ML-r2SCAN predicts that IrH (iridium hydride) (P63mc) (remark: without LO-TO splitting) has a highest zone-center phonon of 1155 cm⁻¹.